Estimated by a model fitted to DFT

ML-estimated HSE06 gives the Re_Hf–As_Hf complex in ferroelectric orthorhombic hafnium dioxide a binding energy (positive if they attract) (As_Hf(-1) + Re_Hf(+1) → As_Hf–Re_Hf(0)) of 0.41 eV. ML-predicted HSE06 gives Bi on Si's site next to K on C's site in 3C-SiC (F-43m) a binding energy (positive if they attract) (Bi_Si(+1) + K_C(+3) → Bi_Si–K_C(+4)) of -0.73 eV.